Approximate values: calculated results with some random noise added.

The change in n-type Schottky barrier height obtained with approximate r²SCAN (VASP, relaxed) for B for Si in the film (site 1, with 2 Ti and 4 Si as neighbours) at a contact of amorphous Ti0.50Si0.50 on Si, wide sample 4 is 0.0 eV.
Entry for In substituting for Ge in the amorphous Ti0.50(Si,Ge)0.50 contact film on Si0.5Ge0.5 (site 11 with 4 Ti, 2 Ge and 1 Si neighbors, wide sample 4): approximate HSE06 (VASP, unrelaxed, spin orbit: False) change in n-type Schottky barrier height = -0.2 eV.
Q: What is the approximate HSE06+SOC change in n-type Schottky barrier height for As for Si in the film (site 5, with 8 Ti and 1 Ge as neighbours) at a contact of amorphous Ti0.62(Si,Ge)0.38 on Si0.5Ge0.5, sample 1? A: about 0.1 eV.
When the boron dopant occupying void site 1, next to 2 Co, in the amorphous Co0.50Si0.50 layer of a contact to silicon (sample 4) is treated with approximate r²SCAN (VASP, relaxed), the change in n-type Schottky barrier height is 0.1 eV.
The approximate r²SCAN (VASP, unrelaxed) functional places the change in n-type Schottky barrier height for the As dopant occupying void site 2, surrounded by 2 Ti and 6 Si atoms, in the film of amorphous-Ti0.50Si0.50-on-Si contact sample 1 at about 0.0 eV.
We report the approximate r²SCAN (VASP, relaxed) change in n-type Schottky barrier height for sample 11 of the Si0.5Ge0.5/amorphous Ti0.50(Si,Ge)0.50 junction with P in place of Si at film site 1 (neighboring atoms: 2 Ge and 2 Si) as about 0.02 eV.
[approximate r²SCAN (VASP, relaxed)] The change in n-type Schottky barrier height for sample 1 of the contact of amorphous Ti0.50Ge0.50 on germanium with Ge replaced by Ga at plane 2, site 2 (4 Ge neighbours) is about 0.31 eV.
For P for Si in plane 5 (site 1, with 2 Ge and 2 Si as neighbours) at a contact of amorphous Ti0.33(Si,Ge)0.67 on Si0.5Ge0.5, sample 2, the approximate HSE06+SOC change in n-type Schottky barrier height is about -1.42 eV.
When the Si/amorphous Ti0.50Si0.50 interface (sample 7) with In in place of Si at site 1 of layer 1 (neighboring atoms: 3 Ti and 3 Si) is treated with approximate HSE06+SOC, the change in n-type Schottky barrier height is about 0.06 eV.
Question: For sample 3 of the contact of amorphous Ti0.50Si0.50 on silicon with Si replaced by Sn at plane 3, site 1 (4 Si neighbours), what is the change in n-type Schottky barrier height in approximate r²SCAN (VASP, relaxed, force limit: 0.02, k points: 4, spin orbit: False)? Answer: about 0.0 eV.
The approximate r²SCAN (VASP, relaxed) value of the change in n-type Schottky barrier height for Si-site Sb at the junction of amorphous Ti0.33(Si,Ge)0.67 with Si0.5Ge0.5 (sample no. 4, layer 5, site no. 1, local environment: 1 Ge, 3 Si) is -0.78 eV.
Note that the approximate r²SCAN (VASP, relaxed) change in n-type Schottky barrier height for B substituting for Si in the amorphous Ti0.33(Si,Ge)0.67 film of a contact to Si0.5Ge0.5 (sample 2, site 10, 6 Ti and 3 Si neighbors) is 0.1 eV.
Turning to Al substituting for Ge in the amorphous Ti0.50(Si,Ge)0.50 contact film on Si0.5Ge0.5 (site 17 with 5 Ti, 1 Ge and 3 Si neighbors, wide sample 3), the approximate r²SCAN (Ansatz, on VASP's structure) change in n-type Schottky barrier height amounts to 0.02 eV.
The entry for Se in a void of the film (site 3, with 2 Hf and 5 Si as neighbours) at a contact of amorphous Hf0.50Si0.50 on Si, sample 4 records the approximate HSE06+SOC change in n-type Schottky barrier height as about 0.09 eV.
Approximate HSE06 (VASP, unrelaxed) change in n-type Schottky barrier height for Al in a void of the film (site 2, with 1 Mo and 5 Si as neighbours) at a contact of amorphous Mo0.33Si0.67 on Si, sample 3: about -0.59 eV.
The change in n-type Schottky barrier height obtained with approximate HSE06+SOC for the selenium atom replacing silicon at film site 8, with 5 titanium and 3 silicon neighbours, in wide sample 9 of an amorphous Ti0.50Si0.50 contact to silicon is about 0.15 eV.
